Surrogate-model predictions

CaF2 in Fm-3m, vacancy-mediated Te diffusion, fluorite-type, on F's site, paired with a vacancy of F, charge +2 by estimated r2SCAN => migration barrier 2.28 eV